Machine-learning estimates for real and hypothetical materials:

ML-r²SCAN run on Mn3Co3Se8 in Imm2 finished: lowest-energy plasmon = 20.0 eV
ML-r²SCAN run on YPO3 in R3m finished: non-SOC r2SCAN band gap = 4.75 eV
ML-r²SCAN run on LaMgPd2Ag2 in P-3m1 finished: imaginary dielectric function ε2 (interband only) at 0.5 eV = 73
ML-r²SCAN run on Cu5CoPt6 in Cmmm finished: reflectance at 633 nm = 66.3 %
ML-r²SCAN run on amorphous Ca65Ti14Si21 (at.%) (remark: a learned potential made the glass) finished: average coordination number = 11.8
ML-r²SCAN with HSE06 band edges run on PdSeO4 in C2/c, C_{O} center (remark: further charges may be stable) finished: trap depth Ec − Et (0/+) = 2.43 eV
ML-r²SCAN run on Mg2Si2AsN3 in C2 finished: ΔE(VB1–VB2) = 0.485 eV
ML-r²SCAN run on KBa2HfTaO7 in C2/c, absolute temperature 300 K finished: lattice thermal diffusivity (D_lat) = 1.13 mm²/s
ML-r²SCAN+rVV10 shifted to the HSE06 gap run on C10F12N2O10Hf2 in P21/c finished: predicted absorption onset relative to the band gap = 0.040 eV
ML-r²SCAN run on MgY2Au2 in C2/m finished: D(EF) = 0.75 per eV per atom
ML-r²SCAN shifted to the HSE06 gap run on CdPdPt2O6 in Cmmm finished: n∞ = 2.76
ML-r²SCAN run on La3YGa4 in P4/mmm finished: vF,rms = 5.22 ×10⁵ m/s